Estimates for ideal, clean interfaces

We ran ML-estimated r2SCAN+rVV10 on BAs(110) (F-43m) with a BiInO3(100) (Pna2_1) overlayer and found that its work per unit area to separate the interface into two free surfaces is 1.83 J/m^2. We ran ML-estimated r2SCAN+rVV10 on Immm Ti3B4(001) on P4132 Ta3Al2C(100) and found that its work per unit area to separate the interface into two free surfaces is 4.51 J/m^2. We ran ML-estimated r2SCAN+rVV10 on Cmcm ZrGe2(010) on Pm-3m CsPbCl3(110) (remark: this method failed a lab check: work of separation) and found that its work per unit area to separate the interface into two free surfaces is 0.67 J/m^2. When ZnGeP2(110) (I-42d) with a Ru4Si3(001) (Pnma) overlayer is calculated with ML-estimated r2SCAN+rVV10 (remark: this method failed a lab check: work of separation), the work per unit area to separate the interface into two free surfaces is 2.55 J/m^2.